Estimates, from a fitted model

Thanks — so Nb2S15P4 has an ML-estimated coefficient of thermal conductivity of 3.37 W/(m K), right?
Thanks — so AgSb0.8As0.2S2 has an ML-estimated bandgap of 2.0 eV, right?